# Output of a DFT surrogate

ML-r2SCAN meta-GGA run on Ru3Pt2 [C2/m] finished: ħω_p = 6.20 eV
ML-r2SCAN meta-GGA run on TiAgAu2 [P4/mmm] finished: ħω_p = 5.13 eV
ML-r2SCAN meta-GGA run on MnAg2Au [I4/mmm] finished: ħω_p = 6.07 eV
ML-r2SCAN+rVV10 run on Ta4Pt3Se12 [C2/m] finished: ħω_p = 1.89 eV
ML-r2SCAN meta-GGA run on Na3Cr4S4 [Pbam] finished: ħω_p = 0.99 eV
ML-r2SCAN meta-GGA run on Mg2RuAl [Imm2] finished: ħω_p = 4.46 eV
ML-r2SCAN meta-GGA run on Sm2Cu2Tl [Cmmm] finished: ħω_p = 4.17 eV
ML-r2SCAN meta-GGA run on Zn2Pd6Cu [P-31c] finished: ħω_p = 4.73 eV
ML-r2SCAN, from the Fermi surface run on Pd3AgAu4 [C2/m] finished: ⟨ωp⟩ = 5.96 eV
ML-r2SCAN meta-GGA run on Cu4Ag5 [Immm] finished: ħω_p = 8.06 eV
ML-r2SCAN meta-GGA run on In3Co2Pt6Rh7 [Fmm2] finished: ħω_p = 3.60 eV
ML-r2SCAN+rVV10 run on Pr3MnTlBi8 [Cm] finished: ħω_p = 3.28 eV
ML-r2SCAN meta-GGA run on SrZn2Ag3 [P6/mmm] finished: ħω_p = 6.40 eV
ML-r2SCAN meta-GGA run on MnCo2B2 [Cmmm] finished: ħω_p = 4.69 eV
an ML model of the bands' velocities (r2SCAN, with PBEsol's spin-orbit correction) run on La4Mg3 [I4/mmm] finished: ħω_p (r²SCAN) = 2.91 eV
ML-r2SCAN meta-GGA run on Pd3Cu3Al [Cmmm] finished: ħω_p = 5.47 eV
ML-r2SCAN meta-GGA run on BaSr3Y16Ag20 [C2/m] finished: ħω_p (r²SCAN) = 2.95 eV
ML-r2SCAN+rVV10 run on Ni6GaTe8Br3 [P-3m1] finished: ħω_p = 1.94 eV
ML-r2SCAN meta-GGA run on AcMg6Zr4Zn30Sn2 [P4/mmm] finished: ħω_p = 3.47 eV
ML-r2SCAN+U run on Zn3CaFe4O12 [P-1] finished: ħω_p = 1.29 eV
ML-r2SCAN meta-GGA run on Tb2PdSi3 [Fmmm] finished: ħω_p = 3.29 eV
ML-r2SCAN meta-GGA run on Mg2PbGa3 [Cmmm] finished: ħω_p = 8.18 eV
ML-r2SCAN meta-GGA run on Sc16CoCu3Pd12 [I4/mcm] finished: ħω_p = 4.16 eV
ML-r2SCAN meta-GGA run on HfPd3Pt4 [Immm] finished: ħω_p = 4.10 eV